rhombohedral FeSb3(AsO4)6 in R3 by ML-r2SCAN+U and HSE06 => electronic polarisability 46 Å³ per formula unit
triclinic SrCa4SnSi2O8I4 in P1 by ML-DFT-HSE06 => electronic polarisability 41 Å³ per formula unit
cubic KNaTa2O6 in Fm-3m by ML-DFT-HSE06 => electronic polarisability 16 Å³ per formula unit
trigonal BaSrAg2Sb2 in P-3m1 by ML-DFT-HSE06 => electronic polarisability 33 Å³ per formula unit
triclinic CaY4Sc2GaNiS12 in P-1 by ML-DFT-HSE06 => electronic polarisability 60 Å³ per formula unit
monoclinic AgB(SO4)2 in C2/m by ML-DFT-HSE06 => electronic polarisability 12 Å³ per formula unit
monoclinic Sc2Fe6NiO12 in Cm by ML-PBEsol+U => electronic polarisability 35 Å³ per formula unit
monoclinic Sr3Li2Ag10Hg5S20 in C2 by ML-DFT-r2SCAN => electronic polarisability 85 Å³ per formula unit